Task: estimate the ML-DFT-r2SCAN result for PdTaBO6 (space group Pna21).
Answer: estimated band gap E_g 1.2 eV